Q: What does ML-r2SCAN+rVV10 give for a-La0.57Zr0.23Al0.2O1.615 (remark: a learned potential made the glass)?
A: The modulus of elasticity in tension is 96 GPa.

Q: What does ML-r2SCAN give for B2Co74Mo4P20 amorphous alloy (remark: a learned potential made the glass; the modulus is about 15% above a fully relaxed glass's)?
A: The modulus of elasticity in tension is 168 GPa.

Task: estimate the ML-r2SCAN+rVV10 result for a-ZrAlSiOxNy (Zr:Al:Si = 43:36:21, O:N = 95:5) (remark: a learned potential made the glass).
Answer: modulus of elasticity in tension 126 GPa

Task: estimate the ML-r2SCAN result for Cu19Si29Zr52 amorphous alloy (remark: a learned potential made the glass; the modulus is about 15% above a fully relaxed glass's).
Answer: modulus of elasticity in tension 118 GPa